A fitted model's guesses for materials that may not exist (not first-principles results)

1. NaSr4Si4N8F (space group P4nc, No. 104): ML-r²SCAN estimated least direct gap slope with log volume -5.03 eV
2. Mg4MnTe4Se (space group I-4, No. 82): ML-r2SCAN+rVV10 estimated least direct gap slope with log volume 0.89 eV
3. BaPb4Zr5O15 (space group Cm, No. 8): ML-r²SCAN estimated least direct gap slope with log volume 0.08 eV
4. LiSn5H7C7O10 (space group P21/c): ML-r2SCAN+rVV10 estimated least direct gap slope with log volume 3.86 eV
5. Pb(BF4)F (space group C2/c, No. 15): ML-r2SCAN+U estimated least direct gap slope with log volume -0.33 eV
6. Nb2VBi3O12 (space group Cmcm, No. 63): ML-r2SCAN+rVV10 estimated least direct gap slope with log volume 2.00 eV
7. Ba3CrN4 (space group Pbca): ML-r²SCAN estimated least direct gap slope with log volume -0.84 eV
8. Cu2NiB2O6 (space group P21/c, No. 14): ML-r²SCAN estimated least direct gap slope with log volume 0.73 eV
9. TiWMoO8 (space group P3m1, No. 156): ML-r2SCAN+rVV10 estimated least direct gap slope with log volume 0.55 eV
10. Mn9ZnCuO20 (space group P-1, No. 2): ML-r2SCAN+U estimated least direct gap slope with log volume 0.11 eV
11. Ta7In7Ni7Mo2WO42 (space group C2/c, No. 15): ML-r²SCAN estimated least direct gap slope with log volume 0.67 eV
12. Y2MoO5 (space group I4/m): ML-r2SCAN+U estimated least direct gap slope with log volume 0.69 eV
13. ScY15O24 (space group C2, No. 5): ML-r²SCAN estimated least direct gap slope with log volume -3.55 eV
14. CaMn2F6 (space group Pbcn, No. 60): ML-r2SCAN+U estimated least direct gap slope with log volume 0.59 eV
15. C12H6Br2N2O4Zn (space group Fdd2, No. 43): ML-r2SCAN+rVV10 estimated least direct gap slope with log volume 0.84 eV
16. Ba3Bi(CN)3 (space group P63/m, No. 176): ML-r²SCAN estimated least direct gap slope with log volume 0.68 eV
17. ZnNiAl4O8 (space group R3m): ML-r2SCAN+U estimated least direct gap slope with log volume -0.83 eV
18. C18H14F4I2N2S2 (space group P-1, No. 2): ML-r2SCAN+rVV10 estimated least direct gap slope with log volume 0.65 eV
19. K2Si3 (space group Fmmm): ML-r2SCAN+rVV10 estimated least direct gap slope with log volume 0.59 eV
20. KBaVO4 (space group Pnma, No. 62): ML-r²SCAN estimated least direct gap slope with log volume -0.65 eV
21. Cs3Mg3Be6AsS13 (space group P-1): ML-r2SCAN+rVV10 estimated least direct gap slope with log volume 0.63 eV
22. MgCoPtO4 (space group Pnma): ML-r2SCAN+U estimated least direct gap slope with log volume -0.54 eV
23. Ge3Te2S (space group C2/m, No. 12): ML-r2SCAN+rVV10 estimated least direct gap slope with log volume 3.95 eV
24. PtSi3N2 (space group P1, No. 1): ML-r²SCAN estimated least direct gap slope with log volume -1.28 eV